Surrogate-model predictions

estimated HSE06 run on ZB GaAs, F-on-As substitution and Zr occupying one Ga site on neighbouring sites (remark: shallow levels aren't counted) finished: energy of the +3/+1 transition above the valence band top = 0.26 eV
ML-estimated HSE06 run on bixbyite In2O3, 1NN complex of the N_O substitutional defect with one Mn atom in an interstitial position (remark: shallow levels aren't counted) finished: E(+4/+3) − E_VBM = 0.33 eV
surrogate HSE06 run on beta-Si3N4 in P63/m, Hf on Si's site next to I on N's site finished: binding energy at E_F = mid-gap = 0.52 eV
ML-HSE06 hybrid DFT run on monoclinic ZrO2, vanadium interstitial migration, doubly positive finished: migration barrier = 2.7 eV
surrogate HSE06 run on α-Al2O3 in R-3c, complex of In substituting for Al and P at an Al site finished: binding energy of the pair in charge state +2 = 0.16 eV
estimated HSE06 run on monoclinic HfO2, single Be interstitial adjacent to a vacant O site (remark: shallow levels aren't counted) finished: energy of the +4/+2 transition below the conduction band bottom = 2.93 eV
estimated HSE06 run on zinc-blende BAs, Na_B substitutional defect with a single Nb atom replacing B as its nearest neighbour finished: neutral complex dissociation energy = 1.85 eV
ML-predicted HSE06 run on anatase TiO2 in I41/amd, complex of substitutional arsenic on the titanium sublattice and indium in place of one titanium atom finished: neutral-state association energy = 2.95 eV
ML-HSE06 run on c-BN, empty B lattice site in the first coordination shell of Li on the B sublattice finished: binding energy for E_F pinned at mid-gap = 0.36 eV
ML-predicted HSE06 run on Cu2O in Pn-3m, interstitial Mn atoms in charge state +2, cuprite finished: hopping barrier for long-range diffusion = 0.53 eV
ML-predicted HSE06 run on zinc-blende GaSb, N on Sb's site next to O on Sb's site finished: binding energy (positive if they attract) (N_Sb(0) + O_Sb(0) → N_Sb–O_Sb(0)) = 0.39 eV
estimated HSE06 run on β-Ga2O3 in #12, interstitial vanadium diffusion, charge state +1 finished: migration barrier = 0.74 eV
ML-estimated HSE06 run on zinc-blende InP in F-43m, nearest-neighbour pair of I on the P sublattice and an extra Na atom between lattice sites finished: binding energy in the neutral charge state = 0.07 eV
ML-predicted r2SCAN run on zinc-blende CdTe, interstitial Mn in the +2 charge state finished: migration energy = 0.67 eV
ML-predicted HSE06 run on zircon-type HfSiO4, As on O's site next to interstitial H finished: equilibrium binding energy at mid-gap = 1.57 eV
surrogate HSE06 run on diamond cubic Si in Fd-3m, one Na atom in an interstitial position paired with an extra Li atom between lattice sites at nearest-neighbour distance (remark: shallow levels aren't counted) finished: transition level below conduction band (+2/0) = 0.16 eV
estimated HSE06 run on tetragonal SrTiO3, Br on O's site next to Zr on Sr's site (remark: shallow levels aren't counted) finished: thermodynamic charge transition level (+3/+1) from the valence band = 3.21 eV
ML-estimated HSE06 run on BeO in P63mc, migration of interstitial Ta, wurtzite, charge +2 finished: migration barrier = 2.06 eV
estimated HSE06 run on ceria (CeO2) in Fm-3m, Li at a Ce site beside Ga substituting for Ce (remark: shallow levels aren't counted) finished: +1/0 level, VBM-referenced = 0.83 eV
estimated HSE06 run on A-La2O3, Hf on La's site next to interstitial Cu finished: pair binding energy at total charge -2 = 0.56 eV
ML-HSE06 run on InGaZnO4 in P2/m, Se in place of one O atom beside substitutional P on the In sublattice, an ordered alloy finished: binding energy (positive if they attract) (P_In(0) + Se_O(0) → P_In–Se_O(0)) = 0.69 eV
ML-estimated HSE06 run on wurtzite GaN, nearest-neighbor pair of Sc on the Ga site and a Cl atom occupying a N site (remark: shallow levels aren't counted) finished: (+2/0) level measured from the valence band maximum = 3.01 eV
ML-estimated HSE06 run on wurtzite ZnO in P63mc, V_O-Fe_i complex (remark: shallow levels aren't counted) finished: position of the +1/0 level above the VBM = 2.47 eV
ML-predicted HSE06 run on 4H-SiC, nearest-neighbor pair of a Fe_i interstitial and a missing carbon atom (remark: shallow levels aren't counted) finished: E_C − ε(+1/0) = 1.41 eV